Surrogate-model predictions

Q: What does ML-predicted r2SCAN+rVV10 give for Pnma Ni2Si(001) on Fd-3m Ti2C(110)?
A: The work per unit area to separate the interface into two free surfaces is 4.8 J m⁻².